In place of calculations or measurements, all entries below give a machine-learned model's estimate of what the named method would yield. Some random noise has been added.

Checked the ML-estimated HSE E_bind for neutral defects (energy released on pairing) for Bi on Ge's site next to interstitial Nb in diamond-cubic Ge (Fd-3m) and got 0.7 eV.
For the E_b (neutral defects, positive means attraction) for a titanium–bismuth defect pair (Ti_Ge–Bi_O) in α-quartz GeO2, the ML-estimated HSE value is about -0.6 eV.
The binding energy (positive if they attract) (between neutral defects) that ML-estimated HSE assigns to As on O's site next to interstitial F in alpha-SnO (P4/nmm) is 0.4 eV.
With the ML-estimated HSE functional, the pairing energy (positive = bound) for neutral pair from neutral constituents for C on Zn's site next to Y on Zn's site in zinc-blende ZnS (F-43m) works out to about 1.85 eV.
The work of separation obtained with ML-estimated r²SCAN+rVV10 for an overlayer of Ir(111) on PtCoO2(11-20) with C at an areal density of 6.9 nm^-2 at the buried interface (remark: this method has passed no lab check, and failed one on pairs that react) is 2.26 J/m².
Note that the ML-estimated r²SCAN+rVV10 relaxed adhesion energy (work per area to split the interface, minimized over which surface keeps the impurity) for S-terminated Ti2SC(0001) covered first with 1/3 ML of N and then with Pt3Sn(111) (remark: this method has passed no lab check, and failed one on pairs that react) is 1.0 J/m².
